## LuRhO3 [R-3]
ML-r²SCAN results
shear modulus: 65 GPa

## Pa2BeB10 [I4]
ML-PBEsol results
shear modulus: 157 GPa